# Learned estimates of DFT results

Task: estimate the ML-r2SCAN+rVV10 result for CuPuCl6 (C2/m).
Answer: me* 6 mₑ

Q: What does ML-DFT-r2SCAN give for Ca8As6RuO19 (Pmmm, #47)?
A: The shear modulus is 36 GPa.